Estimates from a network trained on simulations for possibly hypothetical materials (not calculations):

[ML-r²SCAN+rVV10] rhombohedral LaCuTeS [No. 166], at 300 K: tunnelling percent of conductivity = 6.2
[ML-r²SCAN] tetragonal thorium oxyselenide (ThOSe) [No. 129], at 300 K: tunnelling percent of conductivity = 2.1